These calculated values have been blurred a little, so none is exact

Compound  Space group  Case  Theory  Remark  Result
CuAu-I ordered InGaAs2  P-4m2  In vacancy, an ordered alloy  approximate HSE06  v_In can rearrange into a lower defect  (0/-1) level measured from the valence band maximum 0.51 eV
wurtzite ZnO  P63mc  substitutional N on the O site and Ag at a site normally held by Zn on neighbouring sites  approximate HSE06  -  stabilization energy of the pair in Ag_Zn(0) + N_O(+2) → Ag_Zn–N_O(+2) 2.35 eV
monoclinic HfO2  P21/c  nearest-neighbor pair of an extra, interstitial N atom and Si on the Hf site  approximate HSE06  -  ε(+2/+1) referenced to the valence band edge 2.24 eV
rutile GeO2  -  complex of F at an O site and a Ge vacancy  approximate HSE06  F_O–v_Ge can rearrange into a lower defect  ε(-2/-3) above the valence band maximum 1.44 eV
CaF2  Fm-3m  single Y atom replacing Ca adjacent to H at an interstitial site  approximate HSE06  -  charge-conserving binding energy for Y_Ca(+1) + H_i(-1) → Y_Ca–H_i(0) 0.66 eV
Hf0.5Zr0.5O2 in hafnia's polar orthorhombic form, with Hf and Zr in alternate (001) planes  -  +2 state of Ca on interstitial sites  approximate HSE06  r2SCAN's barrier changed by +0.34 eV from the smaller supercell to the larger, so it may not be converged in the cell's size  migration barrier (along [1 0 0]) 1.7 eV
wurtzite AlN  -  nearest-neighbor pair of a vacancy on the N site and Si replacing an Al atom  approximate HSE06  Si_Al–v_N(-4) may not be converged  -3/-4 charge-state transition energy above the VBM 4.89 eV
cubic BN  -  complex of Be at a B site and a V_B vacancy  approximate HSE06  Be_B–v_B can rearrange into a lower defect  fixed-charge binding energy for Be_B(-1) + v_B(+1) → Be_B–v_B(0) 0.81 eV
zinc-blende SiGe  F-43m  nearest-neighbour pair of an extra F atom between lattice sites and a vacancy left by a missing Si atom, an ordered alloy  approximate HSE06  v_Si–F_i(-2) can rearrange into a lower defect; F_i can rearrange into a lower defect  binding energy associated with v_Si(-1) + F_i(-1) → v_Si–F_i(-2) 1.08 eV
zinc-blende ZnSe  F-43m  first-neighbour pair formed by the Cl-on-Se substitution and substitutional N on the Se site  approximate HSE06  -  neutral binding energy 2.7 eV
β-Ga2O3  C2/m  Mg on Ga's site next to a vacancy of O  approximate HSE06  -  binding energy for Mg_Ga(-1) + v_O(+2) → Mg_Ga–v_O(+1) 0.92 eV
Si2N2O  Cmc21  vacancy of O next to a vacancy of O  approximate HSE06  -  binding energy (positive if they attract) (v_O(-1) + v_O(0) → v_O–v_O(-1)) 0.99 eV
diamond-cubic Ge  -  Si substituting for Ge paired with an interstitial H atom at nearest-neighbour distance  approximate HSE06  -  complex binding energy with E_F at the conduction band's bottom 0.56 eV
diamond cubic Si  -  Bi occupying one Si site and Sb on the Si sublattice side by side  approximate HSE06  -  complex binding energy with E_F at the valence band's top -0.6 eV
cubic Y2O3  -  one O atom in an interstitial position with Ge at a site normally held by Y as its nearest neighbour  approximate HSE06  the host may rearrange around Ge_Y–O_i(+3)  +3/+2 ionization level above the VBM 0.91 eV
rock-salt MgO  -  Na on the Mg sublattice with the Sc_Mg substitutional defect as its nearest neighbour  approximate HSE06  -  complex binding energy with E_F at mid-gap 0.34 eV
zinc-blende GaP  F-43m  complex of zinc substituting for gallium and a missing gallium atom  approximate HSE06  the host may rearrange around Zn_Ga–v_Ga(-2); Zn_Ga–v_Ga can rearrange into a lower defect; v_Ga can rearrange into a lower defect  binding energy associated with Zn_Ga(-1) + v_Ga(-1) → Zn_Ga–v_Ga(-2) -0.5 eV
zinc-blende BAs  -  As on B's site next to As on B's site  approximate HSE06  -  ε(+1/0) measured down from the conduction band edge 0.64 eV
wurtzite GaN  -  complex of Mn at a site normally held by Ga and As at a site normally held by N at nearest-neighbour separation  approximate HSE06  -  energy gain upon As_N(0) + Mn_Ga(0) → As_N–Mn_Ga(0) 0.8 eV
α-quartz SiO2  -  Hf_Si-Hf_Si pair  approximate HSE06  -  binding energy (positive if they attract) (Hf_Si(0) + Hf_Si(0) + h⁺ → Hf_Si–Hf_Si(+1)) 0.52 eV
monoclinic ZrO2  -  La in place of one Zr atom next to a F_i interstitial  approximate HSE06  the host may rearrange around La_Zr–F_i(0)  E(0/-2) − E_VBM 1.78 eV
YOF  R-3m  Zn migration by the interstitial mechanism, rhombohedral, charge +2  approximate r2SCAN  -  migration barrier (within the (0 0 1) plane) 2.36 eV
3C-SiC  -  vacancy on the C sublattice immediately neighbouring a vacant C site  approximate HSE06  -  +1/0 thermodynamic level (from VBM) 1.77 eV
wurtzite BeO  -  V_Be vacancy beside substitutional B on the Be sublattice  approximate HSE06  -  energy released by the reaction B_Be(+1) + v_Be(-2) → B_Be–v_Be(-1) 1.64 eV